{"compound": "Li3La6GaB3Pd20", "space_group": "P4mm", "method": "ML-r2SCAN meta-GGA", "shear modulus μ [GPa]": 38}
{"compound": "Cu2 Pd5 Ru8", "space_group": "C2/m, No. 12", "method": "ML-r2SCAN meta-GGA", "shear modulus μ [GPa]": 102}